{"formula": "FeGa7Cr4O24", "sg": "P-3, #147", "case": "Cr–Ga exchange defect, charge: 0", "xc": "ML-r2SCAN meta-GGA", "defect formation energy E_form of a closely spaced antisite pair [eV]": 1.8}